# A fitted model's guesses for known or invented materials

crystal & space group & case & method & remark & result \\
\hline
ScPS4 & No. 82 & one phosphorus and one sulfur atom with their lattice sites swapped, charge: 0 & ML-r²SCAN & - & swap energy ΔE_swap for two nearby atoms 4.08 eV \\
K2Ba2Si3O9 & No. 6 & - & ML-r²SCAN & - & electron effective mass m* 0.49 m_e \\
InIrO3 & No. 62 & neutral V_In, In-rich & ML-r²SCAN & - & ΔEf 3.01 eV \\
amorphous Sr58La42 oxide & - & - & ML-r2SCAN+rVV10 & a learned potential made the glass & energy of formation -3.21 eV atom⁻¹ \\
CsDyS4 & No. 125 & H_i, in the growth that favours it most & ML-r2SCAN+rVV10 with HSE06 band edges & further charges may be stable & midgap formation energy 1.28 eV \\
La3Y & No. 139 & - & ML-r²SCAN & - & ρ(300 K) 73 micro-ohm cm \\
ZnNiP & No. 194 & (10-12) slab & ML-r2SCAN+rVV10 & - & work function 4.81 eV \\
Al2Cu4Ru4Pt3 & P1 & - & ML-r²SCAN & - & G 86 GPa \\
Zr12RuAl3 & R-3m & - & ML-r²SCAN & - & ΔHf -0.26 eV atom⁻¹ \\
YPtSb & F-43m & Se on Sb's site & ML-HSE06 & further charges may be stable & donor level (0/+) above Ev 0.75 eV \\
amorphous 48.1Ga2O3–51.9SnO2 (mol%) & - & - & ML-r2SCAN+rVV10 & a learned potential made the glass & energy of formation -1.89 eV atom⁻¹ \\
trigonal InSiTe3(0001) with a TaN(10-11) (P-6m2) overlayer & - & - & ML-r2SCAN+rVV10 with HSE06 band edges & this method failed a lab check & electron injection barrier 0.05 eV \\
Ca3NiSr & No. 11 & - & ML-r²SCAN & - & ωp 2.41 eV \\
LuGaPd2Pt & No. 10 & one gallium and one palladium atom with their lattice sites swapped, charge: 0 & ML-r²SCAN & - & swap energy ΔE_swap for two nearby atoms 1.14 eV \\
Ti2Ga/Si(110) stack, with segregated Zr & - & - & ML-r2SCAN with HSE06 band edges & this method failed a lab check & electron injection barrier 0.28 eV \\
amorphous 62.3Ta2O5–17.9B2O3–8.5P2O5–11.3GeO2 (mol%) & - & - & ML-r2SCAN+rVV10 & a learned potential made the glass & mass density (ρ) 5.99 g/cc \\